ML-r2SCAN meta-GGA predicts that the (10-13) surface plane of Mg₆U₂Ge₃WN₁₂ (space group P6₃) has an ionization potential of 3.45 eV. ML-r2SCAN meta-GGA gives CaScSb (space group P4/nmm) a K0 of 52 GPa. ML-r2SCAN meta-GGA predicts that a Hf₃Si₂/CdSe(10-10) stack has an interface energy E_int of 0.17 J/m². ML-r2SCAN meta-GGA gives Ca₃Ni₂Sn₃ (space group Cmcm) an electrical resistivity at 300 K of 34.7 μΩ-cm.